# Approximate values from a learned model (not simulated directly)

According to ML-r²SCAN+rVV10, Li2AgP [Cmcm] has an ε_s of 18.
According to ML-r2SCAN, Y2PdGeSn [R-3m] has a bulk elastic modulus of 85 GPa.
At the ML-r2SCAN level, BiLuO3 [Pnma] shows an average linear thermal expansivity at T = 300 K of 7 ×10⁻⁶ K⁻¹.
At the ML-r2SCAN level, InPd3Cu4 [Pmm2] shows a modulus of rigidity (G) of 46 GPa.
According to ML-PBEsol, Ba5Bi2Cd2Co4H5F [I-4m2] has a predicted energy gap of 0.0 eV.
According to ML-r2SCAN, BaSr4Nb2Pt5 [P-4] has an E_form of -0.7 eV/atom.
According to an ML model of a learned potential, amorphous Mg0.57Ge0.31Al0.07Ti0.05O1.395 has a mass density of 3.4 g/cm^3.
According to ML-r²SCAN+rVV10, the (33-1) surface of AuCdGaSe3 [Cc] has an ionization potential of 5.7 eV.